Estimated by a model fitted to DFT

aluminum arsenide (AlAs), migration of the La_{Al}–V_{Al} pair, q = -3 by estimated r²SCAN => migration barrier 2.3 eV
cadmium telluride (CdTe), migration of the Sb_{Cd}–V_{Cd} pair, q = +1 by ML-predicted r²SCAN => migration barrier 1.64 eV
fluorite-type calcium fluoride, migration of the Y_{Ca}–V_{Ca} pair, q = -1 by ML-r²SCAN => migration barrier 2.8 eV
aluminum nitride (AlN), interstitial tantalum diffusion, q = +1 by surrogate HSE => migration barrier 1.92 eV
indium(III) phosphide (InP), interstitial iodine diffusion, q = +1 by ML-HSE => migration barrier 1.1 eV
bixbyite scandium(III) oxide, interstitial hafnium diffusion, q = +4 by ML-estimated r²SCAN => migration barrier 2.32 eV
germanium (Ge), migration of the Si_{Ge}–V_{Ge} pair, q = 0 by surrogate r²SCAN => migration barrier 1.04 eV
gallium(III) phosphide (GaP), interstitial manganese diffusion, q = +2 by ML-estimated r²SCAN => migration barrier 0.85 eV
zinc-blende boron arsenide, interstitial silicon diffusion, q = +2 by ML-predicted HSE => migration barrier 1.63 eV
bixbyite yttrium(III) oxide, interstitial chlorine diffusion, q = -1 by ML-estimated r²SCAN => migration barrier 1.64 eV
tetragonal zirconium oxide, migration of the Be_{Zr}–V_{Zr} pair, q = -6 by surrogate r²SCAN => migration barrier 2.23 eV
zircon-type hafnium orthosilicate, interstitial iron diffusion, q = +4 by ML-HSE => migration barrier 0.84 eV